Surrogate-model predictions

wurtzite ZnO, nearest-neighbor pair of rhenium at a zinc site and a Ge_Zn substitution | ML-estimated HSE06 | E_B (neutral) 0.29 eV
wurtzite AlN, Ge at a site normally held by Al with Lu occupying one Al site as its nearest neighbour | surrogate HSE06 | binding energy (positive if they attract) (Fermi level at the valence band's top) -0.02 eV
bixbyite In2O3, calcium replacing an indium atom next to substitutional tin on the indium sublattice | ML-estimated HSE06 | neutral binding energy 2.46 eV
tetragonal SrTiO3, C at a site normally held by O with Mg substituting for Ti as its nearest neighbour | ML-HSE06 (remark: shallow levels aren't counted) | location of ε(-3/-4) above the valence band edge 3.02 eV
3C-SiC, Cl on Si's site next to P on C's site | ML-predicted HSE06 (remark: shallow levels aren't counted) | +3/+2 thermodynamic level (from VBM) 0.24 eV
monoclinic ZrO2 (space group P21/c), vacancy of Zr next to interstitial Fe | ML-HSE06 | binding energy (positive if they attract) (v_Zr(-2) + Fe_i(+2) → v_Zr–Fe_i(0)) 4.19 eV
rhombohedral LaAlO3, Si at a site normally held by Al paired with the As-on-La substitution at nearest-neighbour distance | surrogate HSE06 | binding energy (positive if they attract) (As_La(0) + Si_Al(+1) → As_La–Si_Al(+1)) 0.19 eV
HfO2 (space group Pca21), Mn_Hf substitution paired with an iron atom at an interstitial site | surrogate HSE06 | binding energy of the complex formed via Mn_Hf(0) + Fe_i(+3) → Mn_Hf–Fe_i(+3) 0.6 eV
ZrN (space group Fm-3m), Re migration by the vacancy mechanism, rock-salt, on Zr's site, paired with a vacancy of Zr | ML-estimated r2SCAN | energy barrier for diffusion (excluding formation) 3.92 eV
zinc-blende GaAs (space group F-43m), Zn-on-Ga substitution next to Na substituting for Ga | ML-predicted HSE06 | neutral-state association energy 0.3 eV
wurtzite GaN (space group P63mc), Mo at a site normally held by Ga as a nearest neighbour of the F interstitial | surrogate HSE06 (remark: shallow levels aren't counted) | transition level for +2/+1 relative to the VBM 1.22 eV
InGaZnO4 (space group P2/m), P on the In site beside Nb in place of one Ga atom, an ordered alloy | estimated HSE06 (remark: shallow levels aren't counted) | +4/+2 ionization level above the VBM 2.25 eV
zinc-blende GaSb (space group F-43m), Ba on the Ga sublattice paired with the Si-on-Sb substitution at nearest-neighbour distance | estimated HSE06 (remark: shallow levels aren't counted) | -1/-2 level relative to the VBM 0.27 eV
diamond cubic Si (space group Fd-3m), In_Si-Pd_Si complex | surrogate HSE06 | energy released by the reaction In_Si(0) + Pd_Si(+1) → In_Si–Pd_Si(+1) 1.31 eV
C (space group Fd-3m), Pd_C-S_C complex | estimated HSE06 | binding energy (positive if they attract) (Pd_C(0) + S_C(+2) → Pd_C–S_C(+2)) 1.07 eV
sinoite (Si2N2O), complex of Ta on the Si sublattice and an interstitial H atom at nearest-neighbour separation | estimated HSE06 (remark: shallow levels aren't counted) | thermodynamic +2/0 level above the valence band 2.38 eV